Machine-learning estimates, not calculations

t-ZrO2(100) with a Hf3Ge2(100) overlayer
functional: surrogate r2SCAN+rVV10
remark: this method failed a lab check: work of separation
work of separation: 2 J/m²

ZrTe2(0001) with an Ir4Si5(100) overlayer
functional: surrogate r2SCAN+rVV10
work of separation: 0.74 J/m²

Rh(111)/SrMoO4(001)
functional: surrogate r2SCAN+rVV10
remark: this method failed a lab check: a work of adhesion's change between two substrates
work of separation: 0.95 J/m²

TiIr3(110) with a WC(10-11) overlayer
functional: surrogate r2SCAN+rVV10
work of separation: 5.99 J/m²